Estimated by a model fitted to DFT

## α-Al2O3, B_Al-Zn_Al pair
ML-predicted HSE06 results
remark: shallow levels aren't counted
position of the +1/0 level above the VBM: 0.77 eV

## HfZrO4 (space group Pc), complex of K in place of one Hf atom and substitutional Y on the Zr sublattice, an ordered alloy
ML-estimated HSE06 results
remark: shallow levels aren't counted
transition level above valence band (-2/-4): 1.9 eV

## tetragonal SrTiO3, single Fe interstitial and an interstitial N atom side by side
ML-HSE06 results
remark: shallow levels aren't counted
ε(0/-1) − E_V: 3.33 eV

## diamond, complex of oxygen on the carbon site and interstitial carbon
surrogate HSE06 results
remark: shallow levels aren't counted
energy of the 0/-1 transition above the valence band top: 3.72 eV

## β-Ga2O3, Mo on Ga's site next to N on O's site
ML-predicted HSE06 results
remark: shallow levels aren't counted
(0/-1) level measured from the valence band maximum: 3.9 eV

## zinc-blende GaAs (space group F-43m), N_As substitutional defect and Re substituting for Ga side by side
ML-estimated HSE06 results
remark: shallow levels aren't counted
transition level above valence band (+1/0): 0.47 eV

## wurtzite AlN, O occupying one N site directly beside a single Mn atom replacing Al
ML-HSE06 results
remark: shallow levels aren't counted
transition level above valence band (0/-1): 5.43 eV

## monoclinic ZrO2, Na_Zr-W_Zr pair
estimated HSE06 results
remark: shallow levels aren't counted
position of the +1/-1 level above the VBM: 1.19 eV